At the ML-r²SCAN+rVV10 level, a CuPd(110)/CoSi(110) (FeSi type) stack (remark: this method failed a lab check) shows a reversible work per unit area to separate the interface into two free surfaces of 3.4 J m-2.

According to ML-r²SCAN+rVV10, amorphous Ta37Mo34Te29 oxide (remark: a learned potential made the glass) has a density of 6.0 g/cm3.